Surrogate-model predictions

## Cu2SiS3(010) on a La2SiO5(10-1) substrate
ML-predicted r²SCAN+rVV10 results
interfacial work of separation: 1.2 J m-2